A fitted model's guesses for known or invented materials (not simulated directly)

Calculations on a MoNi3 contact to c-BN(001) with ML-r2SCAN with HSE06 band edges (remark: this method failed a lab check) yield an electron injection barrier of 3.51 eV. With ML-r2SCAN with HSE06 band edges, we obtain for a ZrB2 contact to SiGe(110) (remark: this method failed a lab check) an electron injection barrier of 0.61 eV. Calculations on a WIr3 contact to Si(001), with segregated Hf with ML-r2SCAN with HSE06 band edges (remark: this method failed a lab check) yield an electron injection barrier of 0.57 eV. Calculations on a Ti3Au contact to α-Ga2O3(11-20) with ML-r2SCAN with HSE06 band edges (remark: this method failed a lab check) yield an electron injection barrier of 0.23 eV.